# Predictions of a model fitted to DFT (not calculations)

| crystal | space group | theory | cohesive energy with spin-orbit coupling [eV/atom] |
|---|---|---|---|
| InCa3C | I4/m | ML-DFT (r2SCAN) | 3.52 |
| SrTiP2O8 | Pc | ML-DFT (r2SCAN) | 5.95 |
| ZnIr2RhY3Sb2 | Amm2 | ML-DFT (r2SCAN) | 5.01 |
| Bi2Pt4Ba3 | C2/m | ML-r2SCAN+rVV10 | 4.40 |
| BiPbRbCl6 | P-31c | ML-r2SCAN+rVV10 | 2.82 |
| ordered ReI1.5Cl1.5 | P-62m | ML-r2SCAN+rVV10 | 3.38 |
| TaIrRhO6 | P42nm | ML-DFT (r2SCAN) | 5.82 |
| Ti2PbMgO6 | Amm2 | ML-DFT (r2SCAN) | 5.80 |